formula	symmetry	system	theory	remark	result
orthorhombic In3MgTi2	Cmmm	-	ML-r²SCAN	-	ΔEf -0.25 eV/atom
trigonal W4NiS8	P-3m1	neutral v_S, S-rich	ML-r²SCAN	-	defect formation energy 3.15 eV
amorphous magnesium-arsenic-tellurium (7 at.% Mg, 20 at.% As and 73 at.% Te)	-	-	an ML model of a learned potential	-	ρ 5.49 g/cm³
tetragonal BaGeAs2(110) surface	I-42d	-	an ML model of the study of adsorption in HSE06 (starting from r²SCAN's structures)	-	H adsorption energy (HSE06) 0.02 eV
InGaAs (In content 75%)/HgMgSe (Hg content 37.5%) interface, (001) orientation, at the in-plane lattice constant of ZnTe	-	-	ML-HSE06 + SOC	this method failed a lab check	barrier height for holes going from In0.75Ga0.25As to Hg0.375Mg0.625Se 0.95 eV
orthorhombic ordered Co2Ge0.5Si0.5	Pna2_1	-	ML-r²SCAN, quasi-harmonic to first order	-	mean linear thermal expansion coefficient at 300 K from r2SCAN 12.1 ppm/K
Ba5Ge2O10	C2221	(110) surface, from the bulk band edges	ML-HSE	-	ionization potential (IP) 4.92 eV
monolayer ZrS2 on Sn(100)	-	-	ML-r²SCAN+rVV10 with HSE06 band edges	this method failed a lab check	electron Schottky barrier 0.32 eV
MnFeNiSi	F-43m	(210) surface	an ML model of the study of adsorption in HSE06+D4 (starting from r²SCAN's structures)	-	adsorption energy E_ads of CO calculated using HSE06 with the D4 dispersion correction -2.22 eV
orthorhombic SnHfCa2O6(101) surface	Pnma	from the bulk band edges	ML-HSE	-	ionization potential (IP) 6.51 eV
triclinic Sn9V4Ba3O20	P-1	-	ML-r²SCAN+U	-	me* 7.3 mₑ
amorphous (Sn0.62Si0.38)O2	-	-	ML-r²SCAN+rVV10	a learned potential made the glass	ρ 4.79 g/cm³
ScSiTe3	P-31m	N on Te's site	ML-r²SCAN+rVV10 with HSE06 band edges	further charges may be stable	(0/1−) charge transition level above the VBM 0.04 eV
Ta with In in solid solution (900 K)	-	-	ML-r²SCAN	-	ΔG_seg (bulk → GB) -0.34 eV
monoclinic C13H24N2O	P2/c	-	ML-r²SCAN	-	electronic dielectric constant 2.45
monoclinic Zn2GeS4	C2	-	ML-HSE	-	estimated band gap Eg 3.17 eV
bilayer SbFeSe3	-	-	ML-r²SCAN+rVV10	this method failed a lab check	separation work 0.322 J/m2
trigonal PtBa6N	P-31m	paired Pt-on-Ba and Ba-on-Pt antisites, charge: 0	ML-r²SCAN	-	energy cost of swapping two nearby atoms 3.44 eV
orthorhombic Al6Ru5	Immm	neutral v_Al, Al-rich	ML-r²SCAN	-	defect formation energy 3.54 eV
orthorhombic Ca2SiO4	Pnma	-	ML-r²SCAN+U and HSE06	-	static εr 7.4
orthorhombic AuLaBaTeSe2	Cmcm	Sb_Te	ML-HSE	further charges may be stable	(0/1−) charge transition level above the VBM 0.41 eV
amorphous Al50Zr42Bi8 oxynitride with 32% N	-	-	ML-r²SCAN with HSE06's shift	a learned potential made the glass; this method failed a lab check	estimated Eg (Tauc) 3.56 eV
orthorhombic Ni2PaDyB8(001) surface	Imm2	-	ML-r²SCAN	-	γ_surf 2.44 J/m2
monoclinic GaAu4Ba	C2/m	-	ML-r²SCAN	-	estimated band gap Eg 0.00 eV